Estimated by a model fitted to DFT

Q: What does ML-predicted r2SCAN+rVV10 give for the P6_3/mmc Pt2Si3(10-10)/I4/mmm In(001) interface?
A: The work of interfacial separation is 1.4 J/m2.

Task: estimate the ML-predicted r2SCAN+rVV10 result for the Pm-3m RuAl(111)/P-3m1 Sc2C(0001) interface.
Answer: work of interfacial separation 3.9 J/m2